Surrogate-model predictions for real and hypothetical materials

ML-r²SCAN+U run on Hg2FeNbO6 in No. 107 finished: formation energy = -1.6 eV per atom
ML-r2SCAN run on Mg7TiCuPt7 in No. 139 finished: plasma frequency = 4.8 eV
ML-r²SCAN+rVV10 with HSE06 band edges run on Fm-3m CaS(100) on Fm-3m BaS(100) finished: valence-band offset (CaS minus BaS) = 0.1 eV
ML-RPBE run on PtScSb in No. 216, (111) slab finished: energy of adsorption of CO (GGA-RPBE) = -1.1 eV
ML-HSE06 with spin–orbit coupling run on In0.25Ga0.75As0.1875P0.8125/gallium arsenide interface, strained to AlAs (110) (remark: this method failed a lab check) finished: conduction-band offset (GaAs minus In0.25Ga0.75As0.1875P0.8125) = -0.2 eV
ML-r2SCAN run on Ti3Mg on amorphous HfO2 (remark: a learned potential made the glass) finished: unrelaxed work of adhesion = 3.1 J m⁻²
ML-HSE06 with spin–orbit coupling run on In0.8125Ga0.1875As/In0.75Al0.25As interface, strained to In0.875Al0.125As (001) (remark: this method failed a lab check) finished: conduction-band offset (In0.75Al0.25As minus In0.8125Ga0.1875As) = 0.3 eV
ML-r2SCAN run on AuRhNi3 in No. 11 finished: plasma frequency = 4.6 eV